Ti(11-20)/ML SnS contact
functional: ML-r2SCAN+rVV10 with HSE06 band edges
remark: this method failed a lab check
Schottky barrier to the conduction band: 0.9 eV

TiC(100)/ML antimonene contact
functional: ML-r2SCAN+rVV10 with HSE06 band edges
remark: this method failed a lab check
Schottky barrier to the conduction band: 0.9 eV

monolayer arsenene on Cd(0001)
functional: ML-r2SCAN+rVV10 with HSE06 band edges
remark: this method failed a lab check
Schottky barrier to the conduction band: 0.5 eV

Os(0001)/ML SnSe contact
functional: ML-r2SCAN+rVV10 with HSE06 band edges
remark: this method failed a lab check
Schottky barrier to the conduction band: 0.7 eV

IrO<sub>2</sub>(110)/ML SnO contact
functional: ML-r2SCAN+rVV10 with HSE06 band edges
remark: this method failed a lab check
Schottky barrier to the conduction band: 2.2 eV

PtTe<sub>2</sub>/ML PbI<sub>2</sub> contact
functional: ML-r2SCAN+rVV10 with HSE06 band edges
remark: this method failed a lab check
Schottky barrier to the conduction band: 0.1 eV

Co(0001)/ML α-In<sub>2</sub>Se<sub>3</sub> (tetrahedral In down) contact
functional: ML-r2SCAN+rVV10 with HSE06 band edges
remark: this method failed a lab check
Schottky barrier to the conduction band: 0.1 eV

monolayer MoTe2 on CuZn(110)
functional: ML-r2SCAN+rVV10 with HSE06 band edges
remark: this method failed a lab check
Schottky barrier to the conduction band: 0.5 eV